Surrogate-model predictions

Q: What does surrogate r2SCAN+rVV10 give for the RuAs₂ (010) [Pnnm]/K₃Sb (0001) [P6₃/mmc] interface?
A: The work of separation W_sep is 0.7 J/m^2.

Q: What does surrogate r2SCAN+rVV10 give for a Pd (001)/TaC (001) stack (remark: this method has passed no lab check, and failed one on pairs that react)?
A: The work of separation W_sep is 3.3 J/m^2.

Task: estimate the surrogate r2SCAN+rVV10 result for Pm-3m TmIn3(110) on I4/mcm V5Si3(110).
Answer: work of separation W_sep 2.8 J/m^2

Q: What does surrogate r2SCAN+rVV10 give for the Pa (101) [I4/mmm]/CaZn₂P₂ (10-11) [P-3m1] interface (remark: this method failed a lab check: work of separation)?
A: The work of separation W_sep is 2.2 J/m^2.

Q: What does surrogate r2SCAN+rVV10 give for the Ru₇B₃ (0001) [P6₃mc]/Co (0001) [P6₃/mmc] interface?
A: The work of separation W_sep is 4.7 J/m^2.

Q: What does surrogate r2SCAN+rVV10 give for Fm-3m Co2MnSn(111) on Fd-3m LuRh2(100)?
A: The work of separation W_sep is 4.1 J/m^2.

Task: estimate the surrogate r2SCAN+rVV10 result for the PbSb₂O₆ (10-12) [P-31m]/K₃OI (100) [Pm-3m] interface.
Answer: work of separation W_sep 1.8 J/m^2

Task: estimate the surrogate r2SCAN+rVV10 result for the YP (100) [Fm-3m]/AlP (100) [F-43m] interface (remark: this method failed a lab check: work of separation).
Answer: work of separation W_sep 1.4 J/m^2

Task: estimate the surrogate r2SCAN+rVV10 result for the Pd₇Se₂ (001) [P2₁/c]/TiO₂ (101) [I4₁/amd] interface (remark: this method failed a lab check: work of separation).
Answer: work of separation W_sep 0.7 J/m^2

Q: What does surrogate r2SCAN+rVV10 give for the Bi₂Ir₂O₇ (100) [Fd-3m]/TaSb₂ (20-1) [C2/m] interface?
A: The work of separation W_sep is 1.4 J/m^2.

Task: estimate the surrogate r2SCAN+rVV10 result for a Li (110)/CaMoO₄ (001) stack (remark: this method failed a lab check: a work of adhesion's change between two substrates).
Answer: work of separation W_sep 1.2 J/m^2

Task: estimate the surrogate r2SCAN+rVV10 result for P4/mmm NbRu(110) on Fm-3m MgO(100) (remark: this method failed a lab check: work of separation).
Answer: work of separation W_sep 1.2 J/m^2